Properties predicted by machine learning for known or invented materials.

We ran ML-r2SCAN+rVV10 with HSE06 band edges on the orthorhombic CsO(011)/monoclinic ZnSiO3(010) interface and found that its valence-band edge of CsO above that of ZnSiO3 is 4.23 eV. When CdCo2O4 (Fd-3m) is calculated with ML-HSE06 hybrid DFT, the predicted electronic band gap is 3.55 eV.